Calculated results with some random noise added

[approximate HSE06] polar orthorhombic HfO2, Ta on the Hf sublattice in the first coordination shell of La at a site normally held by Hf: complex binding energy for total charge 0 = 0.22 eV